Surrogate-model predictions

Compound & Theory & Remark & Work of separation [J/m²] \\
\hline
monoclinic Pd$_{7}$Se$_{2}$(10$\bar{1}$)/cubic LaN(100) & estimated r2SCAN+rVV10 & this method failed a lab check: work of separation & 1.93 \\
W(110) [Im$\bar{3}$m]/monoclinic XeF$_{3}$(11$\bar{1}$) & estimated r2SCAN+rVV10 & this method failed a lab check: work of separation & 5.06 \\
cubic Pd$_{3}$Sn(100)/cubic HfPdSn(100) & estimated r2SCAN+rVV10 & this method failed a lab check: work of separation & 3.61 \\
F-43m BeTe(100) on R-3m Ba2NF(10-14) & estimated r2SCAN+rVV10 & - & 1.66 \\
tetragonal BaAu$_{2}$O$_{4}$(100)/hexagonal MoTe$_{2}$(0001) & estimated r2SCAN+rVV10 & - & 0.62 \\
cubic NaCl(100)/rhombohedral Sr$_{3}$P$_{2}$O$_{8}$(0001) & estimated r2SCAN+rVV10 & - & 0.4 \\
cubic PrB$_{6}$(111)/tetragonal TaO$_{2}$(101) & estimated r2SCAN+rVV10 & - & 1.91 \\
tetragonal Mo$_{2}$N(100)/tetragonal NbAs(103) & estimated r2SCAN+rVV10 & - & 2.72 \\
rhombohedral Bi$_{4}$Se$_{3}$(0001)/cubic AlSb(111)B & estimated r2SCAN+rVV10 & this method failed a lab check: work of separation & 0.48 \\
cubic TiC(100)/orthorhombic CuTe(001) & estimated r2SCAN+rVV10 & - & 0.52 \\
cubic CuI(100)/tetragonal AlInAs$_{2}$(100) [zincblende (110)] & estimated r2SCAN+rVV10 & - & 0.65 \\
orthorhombic NiB(010)/orthorhombic MoP$_{2}$(111) & estimated r2SCAN+rVV10 & - & 2.4 \\
tetragonal Cu2ZnGeS4(103) deposited on orthorhombic BaCO3(001) & estimated r2SCAN+rVV10 & - & 0.39 \\
P4/mmm PdHg(101) on R-3m YOF(0001) & estimated r2SCAN+rVV10 & this method failed a lab check: work of separation & 0.36 \\
tetragonal BiOCl(001)/rhombohedral Sr$_{2}$NI(10$\bar{1}$1) & estimated r2SCAN+rVV10 & - & 0.33 \\
I4/m Ti5Te4(100) on Fm-3m ScAs(100) & estimated r2SCAN+rVV10 & - & 0.53 \\
orthorhombic AlGaN$_{2}$(100) [wurtzite (11-20)]/cubic CsCl(100) & estimated r2SCAN+rVV10 & - & 0.5 \\
cubic Cu(111)/orthorhombic SrZnO$_{2}$(001) & estimated r2SCAN+rVV10 & this method failed a lab check: work of separation & 1.44 \\
P-3m1 PtSe2(0001) on P-6m2 ZrTe(10-10) & estimated r2SCAN+rVV10 & - & 0.32 \\
monoclinic Nb$_{2}$O$_{5}$(100)/orthorhombic RbO(011) & estimated r2SCAN+rVV10 & - & 0.55 \\
P4/mmm BaNb7O9(001) on P42/mnm CrO2(100) & estimated r2SCAN+rVV10 & - & 1.93 \\
Cmc21 Ag5SbS4(110) on Fm-3m SrCl2(111) & estimated r2SCAN+rVV10 & - & 0.2 \\
tetragonal ZrAl$_{3}$(001)/cubic GaN(100) & estimated r2SCAN+rVV10 & this method failed a lab check: work of separation & 4.1 \\
cubic Ac(111)/cubic Mo$_{3}$Si(110) & estimated r2SCAN+rVV10 & - & 3.02 \\